Estimates only: a machine-learned model predicted what each named method would give, and no value below is a calculation or measurement. Some random noise has been added.

At the ML-predicted DFT (r2SCAN) level, the energy of segregation (dopant at the optimal interface site minus dopant in the semiconductor) for an extra boron atom between lattice sites at the Er$_5$Si$_3$ (Mn5Si3 type)/Ge(111) interface (remark: an idealized interface) is about -3.5 eV.
Question: For one tantalum atom in an interstitial position at the interface between W and SiGe(110) (remark: an idealized interface), what is the bulk-to-interface segregation energy in ML-predicted DFT (r2SCAN)? Answer: about -3.1 eV.
The dopant segregation energy (positive if the dopant prefers the semiconductor interior to every interface site) that ML-predicted DFT (r2SCAN) assigns to the ZrSi$_2$ (C49)/Ge(110) heterointerface hosting an interstitial sodium atom (remark: an idealized interface) is -0.8 eV.
The entry for the VGe$_2$/SiGe(001) interface with the S_Si substitutional defect (remark: an idealized interface) records the ML-predicted DFT (r2SCAN) segregation energy (minimum dopant energy over interface sites minus its energy within the semiconductor) as about -2.2 eV.
If you need the energy of segregation (dopant at the optimal interface site minus dopant in the semiconductor) for an interstitial boron atom sitting between the amorphous Tm$_{0.9}$Zn$_{0.1}$O$_{1.45}$ film and the Ge(001) surface (remark: an idealized interface; a learned potential made the glass), ML-predicted DFT (r2SCAN) gives -6.4 eV.
Going by ML-predicted DFT (r2SCAN), the segregation energy (dopant energy at the best interface site minus that inside the semiconductor) for substitutional antimony where amorphous Ti$_{0.8}$Zr$_{0.2}$O$_2$ meets Ge(001) (remark: an idealized interface; a learned potential made the glass) should be -0.7 eV.
